Rough figures, taken from calculations and perturbed at random

{"compound": "4H-silicon carbide", "system": "C on the Si site paired with C on the Si site (CSi–CSi)", "method": "approximate HSE06 hybrid DFT", "transition level below conduction band (+1/0) [eV]": 2.83}
{"compound": "polar orthorhombic hafnium dioxide", "space_group": "Pca21, no. 29", "system": "Zr-on-Hf substitution paired with a Hf-site vacancy (ZrHf–VHf)", "method": "approximate HSE06 hybrid DFT", "remark": "Zr_Hf–v_Hf(0) has rearranged away from the named sites; the host may rearrange around Zr_Hf–v_Hf(0); Zr_Hf–v_Hf can rearrange into a lower defect; v_Hf(0) can rearrange into a lower defect; the host may rearrange around v_Hf(0); v_Hf can rearrange into a lower defect", "binding energy (positive if they attract) (Zr_Hf(0) + v_Hf(0) → Zr_Hf–v_Hf(0)) [eV]": 0.15}
{"compound": "monoclinic zirconium oxide", "system": "C-on-O substitution paired with the H interstitial (C_O–H_i)", "method": "approximate HSE06 hybrid DFT", "remark": "C_O–H_i(+5) may not be converged", "transition level above valence band (+5/+3) [eV]": 2.47}
{"compound": "ordered Hf0.5Zr0.5O2", "space_group": "Pc, no. 7", "system": "Al-on-Hf substitution paired with a N-on-O substitution (AlHf–NO), ordered alloy", "method": "approximate HSE06 hybrid DFT", "binding energy (positive if they attract) (Al_Hf(-1) + N_O(-1) → Al_Hf–N_O(-2)) [eV]": -0.19}